Estimates from a network trained on simulations for known or invented materials

At the ML-r2SCAN+rVV10 on a learned potential's paths level, Ca vacancy migration in Ca₆PdSb₂ in P-62m (path: the easiest) shows a migration energy of 0.50 eV. At the ML-r2SCAN+rVV10 level, O₇PoTeTi in P-3 shows a bulk modulus K of 88 GPa. At the ML-r2SCAN+rVV10 with HSE06 band edges level, P_Se in SeO₂ (selenium dioxide) in C2/c (in the growth limit that most favours this defect) (remark: further charges may be stable) shows a formation energy ΔEf with the Fermi level at the center of the bandgap of 2.18 eV. According to ML-r2SCAN+rVV10, a Pb(111) coating on diamond-type C(111) (remark: this method failed a lab check) has an interfacial work of separation of 0.48 J m-2. At the ML-r2SCAN+rVV10 with HSE06 band edges level, TiP₂S₆(110) [Fdd2] covered by TiN(100) [Fm-3m] (remark: this method failed a lab check) shows a barrier height ΦBn of 0.38 eV. At the ML-DFT (r2SCAN) level, CaGa₂Si₂ in P-3m1 shows a resistivity ρ at 300 K of 40.9 μΩ cm. At the ML-DFT (r2SCAN) level, FePd₃ in P6₃/mmc (remark: without LO-TO splitting) shows an ω_max(Γ) of 225 cm-1. According to ML-HSE06 + spin-orbit coupling, the AlP₀.₆₂₅As₀.₃₇₅/Ge₀.₅Si₀.₅ heterojunction (substrate: Si(001)) (remark: this method failed a lab check) has a VBO (AlAs₀.₃₇₅P₀.₆₂₅ − Si₀.₅Ge₀.₅) of -1.02 eV. According to ML-r2SCAN+D4, Co₂Ga₂PtTe₇ in P3m1 has an estimated E_gap of 0.00 eV. At the ML-DFT (r2SCAN) level, Co₂O₃Sr in R-3 shows an isotopically pure average lattice thermal conductivity at 300 K (r2SCAN, BTE) of 3.07 W m⁻¹ K⁻¹. At the ML-r2SCAN+rVV10 level, C₁₂H₁₃N₃O₆ in P2₁ shows an estimated E_gap of 2.48 eV. At the ML-DFT (r2SCAN) level, the (211) surface of ZrSb2 in I4/mcm shows a workfunction of 4.45 eV. At the ML-hybrid DFT (HSE06) level, ordered Ba₃Zn₄.₅Cd₂.₅Se₁₀ in P6₃mc shows an ε∞ of 5.91. At the ML-DFT (r2SCAN) level, MgB15As9S10 in C2/m shows a total (electronic + ionic) dielectric constant of 7.6. According to ML-r2SCAN+rVV10 with HSE06 band edges, F on S's site in BaPdS2 in Cmcm (in the growth that favours it most) (remark: further charges may be stable) has a formation energy ΔEf with the Fermi level at the center of the bandgap of 1.64 eV. According to ML-r2SCAN with HSE06 band edges, the CdZnTe₂(001)–YPt₂ interface (remark: this method failed a lab check) has a barrier height ΦBn of 0.46 eV. According to ML-DFT (r2SCAN), ordered Ga₁.₇₅Al₀.₂₅Se₅ in Cm has a clamped-ion permittivity ε∞ computed with the r2SCAN functional of 8.2. At the ML-r2SCAN+rVV10 level, Fm-3m La(111) on I4/mcm CoSn2(101) (remark: this method failed a lab check) shows an interfacial work of separation of 2.36 J m-2. According to ML-hybrid DFT (HSE06), Cu3PtO in Pm-3m has an estimated E_gap of 0.00 eV. At the ML-hybrid DFT (HSE06) level, melt-quenched amorphous 31.7Sc₂O₃·59.2SiO₂·9.2La₂O₃ (remark: a learned potential made the glass) shows an estimated band gap including tail states of 5.60 eV. At the ML-r2SCAN+U level, Mo₈Ni₆O₃₈Th₃Tl₄ in P4/nmm shows an E_f of -2.07 eV/atom. At the ML-hybrid DFT (HSE06) level, AsBeSc₂ in P-31c shows an estimated E_gap of 0.00 eV. At the ML-hybrid DFT (HSE06) level, Al_Si in ZrSiO₄ (zirconium silicate) in I4₁/a (remark: further charges may be stable) shows a (0/-) defect level above the top of the valence band of 0.65 eV. At the ML-r2SCAN+U level, AuLiO₆Sr₃ in R-3c shows an E_f of -2.20 eV/atom. According to ML-DFT (r2SCAN), LuCo2Nb4 in I4mm has a bulk modulus K of 145 GPa. At the ML-r2SCAN+rVV10 level, Mg₁₂NbTe₁₆Zn₃ in P4mm shows an estimated E_gap of 0.54 eV. According to ML-r2SCAN+rVV10, neutral V_Sr in Ga₃Sb₄Sr in Pnma (Sr-rich) has an E_f of 3.47 eV. At the ML-DFT (r2SCAN) level, amorphous Nb64Fe23Y13 (remark: a learned potential made the glass; the modulus is about 15% above a fully relaxed glass's) shows a Young's modulus of elasticity of 84 GPa. According to ML-DFT (r2SCAN), Mg₃N₂OZn in P4/mmm has a total (electronic + ionic) dielectric constant of 15.3. According to ML-r2SCAN+U, CaFe₁₀O₁₆ in C222₁ (at T = 300 K) has a monoisotopic lattice thermal conductivity of 5.5 W m⁻¹ K⁻¹. According to ML-DFT (r2SCAN), AsIn₂SSe₂Tl in P-1 has a clamped-ion permittivity ε∞ computed with the r2SCAN functional of 7.85. According to ML-DD-r2SCANH with spin-orbit coupling, La₂O₃SSr in R3m has an estimated E_gap of 4.99 eV.